Q: What does ML-hybrid DFT (HSE06) give for melt-quenched amorphous Si$_{0.55}$Al$_{0.39}$La$_{0.06}$O$_{0.96}$N$_{0.54}$ (remark: a learned potential made the glass)?
A: The predicted band gap including tail states is 4.35 eV.

Task: estimate the ML-DFT (r2SCAN) result for melt-quenched amorphous As$_{35}$Te$_{25}$Sb$_{23}$Y$_{17}$ (remark: a learned potential made the glass).
Answer: zero-frequency dielectric constant 29.1

Q: What does ML-HSE06 + SOC give for the interface of In$_{0.5}$Al$_{0.0625}$Ga$_{0.4375}$As with GaAs$_{1-x}$Sb$_x$ (x = 0.6875), coherently strained to (001)-oriented In$_{0.2325}$Ga$_{0.7675}$As (remark: this method failed a lab check)?
A: The valence band step from GaAs$_{0.3125}$Sb$_{0.6875}$ to In$_{0.5}$Al$_{0.0625}$Ga$_{0.4375}$As is -0.68 eV.

Task: estimate the ML-DFT (r2SCAN) result for Hf$_3$MoCu$_2$ (space group Cmmm, orthorhombic).
Answer: predicted band gap 0.00 eV

Q: What does ML-DFT (r2SCAN) give for ScSe on diamond(001)?
A: The specific interfacial energy is 3.42 J m⁻².

Task: estimate the ML-DFT (r2SCAN) result for Co$_5$Al (space group P-62m, hexagonal).
Answer: predicted band gap 0.00 eV

Task: estimate the ML-r2SCAN+rVV10 result for Th2MgZrZn2O9 (space group P21/c).
Answer: hole mass 2.07 mₑ

Task: estimate the ML-DFT (r2SCAN) result for LiYMgWN4 (space group I-4).
Answer: hole mass 1.82 mₑ

Task: estimate the ML-DFT (r2SCAN) result for a V$_\text{N}^{×}$ center in CsTaN$_2$ (space group I-42d, tetragonal) (N-rich growth conditions).
Answer: E$_{form}$ 4.25 eV

Q: What does ML-r2SCAN+rVV10 give for rhombohedral AlF$_3$(10-14) with a cubic Cu$_3$Au(100) overlayer (remark: this method failed a lab check)?
A: The work of separation per unit area is 0.58 J m⁻².

Q: What does an ML model of a learned potential give for amorphous Ti56Si44 oxide?
A: The density ρ is 3.10 g/cm³.

Task: estimate the ML-DFT (r2SCAN) result for Pt3Zn on ZnSe(001).
Answer: specific interfacial energy 1.00 J m⁻²